Machine-learning estimates, not calculations

- 4H-carborundum, Si-site Ru neighboring C on the Si site: ML-HSE06 hybrid DFT (remark: shallow levels aren't counted) transition level above valence band (+1/0) 1.66 eV
- rock-salt magnesia [Fm-3m], Mg-vacancy-assisted migration of Mg-site K, q = -3: ML-HSE06 hybrid DFT migration barrier 2.34 eV
- bixbyite scandium(III) oxide [Ia-3], La_{i} migration, q = +3: ML-predicted HSE06 hybrid DFT migration barrier 2.28 eV
- zinc-blende cadmium(II) telluride [F-43m], P_{i} migration, q = +1: surrogate r2SCAN meta-GGA migration barrier 0.68 eV
- wurtzite GaN [P63mc], Ca on Ga's site next to interstitial N: ML-HSE06 hybrid DFT (remark: shallow levels aren't counted) transition level above valence band (+1/0) 0.96 eV
- fluorite-type nickel disilicide [Fm-3m], Ni-vacancy-assisted migration of Ni-site Sn: ML-r2SCAN meta-GGA migration barrier 3.53 eV
- ZnSe [F-43m], Si migration by the interstitial mechanism, zinc-blende, charge +1: estimated r2SCAN meta-GGA migration barrier 0.9 eV
- fluorite cerium(IV) oxide, Ce-site Ti neighboring Ce-site Sc: ML-estimated HSE06 hybrid DFT binding energy (positive if they attract) (Sc_Ce(0) + Ti_Ce(0) → Sc_Ce–Ti_Ce(0)) 0.51 eV